Compound & Symmetry & System & Theory & Remark & Result \\
\hline
amorphous Al52Si36Mg8Sc4 oxide & - & - & ML-HSE06 hybrid DFT & a learned potential made the glass & predicted band gap including tail states 5.53 eV \\
Y7WMg8O28 & P1 & - & ML-r2SCAN meta-GGA & - & predicted VBM–CBM gap 0.79 eV \\
non-crystalline Si-Al-Ta-O-N (cation ratio Si:Al:Ta = 56:27:17, N/(N+O) = 0.21) & - & - & ML-r2SCAN meta-GGA & a learned potential made the glass & ΔE$_{form}$ -2.50 eV atom⁻¹ \\
RuAsSi & C2 & - & ML-r2SCAN meta-GGA & without LO-TO splitting & ω$_{max}$(Γ) 435 cm-1 \\
non-crystalline silicon tin oxide (Si$_{0.8}$Sn$_{0.2}$O$_2$) & - & - & ML-r²SCAN+rVV10 & a learned potential made the glass & per-atom formation energy -2.67 eV atom⁻¹ \\
Be$_6$CuNi(111) slab & Fm$\bar{3}$m & - & ML-r2SCAN meta-GGA & - & E$_{vac}$ − E$_F$ 4.94 eV \\
ZrTiMgLi$_2$N$_4$ & Pmmn & Va$_\text{N}^{0}$ center, N-rich & ML-r2SCAN meta-GGA & - & defect formation energy 3.60 eV \\
film of K (110) on GeO$_2$ (110) (rutile structure) & - & - & ML-r²SCAN+rVV10 & this method failed a lab check & work of interfacial separation per unit area 1.45 J/m^2 \\
Al$_{0.75}$Ga$_{0.25}$Sb/GaAs$_{0.125}$Sb$_{0.875}$ heterojunction, pseudomorphic on In$_{0.75}$Al$_{0.25}$As(001) & - & - & ML-HSE06 + SOC & this method failed a lab check & CBO (second layer − the first layer) -0.32 eV \\
AgSi$_2$P & I$\bar{4}$2d & - & ML-r²SCAN+rVV10 & - & predicted VBM–CBM gap 0.20 eV \\
Sn & Fd-3m & dilute Si solute & ML-r2SCAN meta-GGA & - & solution energy relative to the elemental solute 0.75 eV \\
Ga$_3$Bi$_2$La$_3$O$_{12}$ & I4$_1$/acd & - & ML-r2SCAN meta-GGA & - & directionally averaged lattice thermal conductivity κ$_l$ at room temperature for a monoisotopic composition (Peierls–Boltzmann equation, r2SCAN) 1.93 W m⁻¹ K⁻¹ \\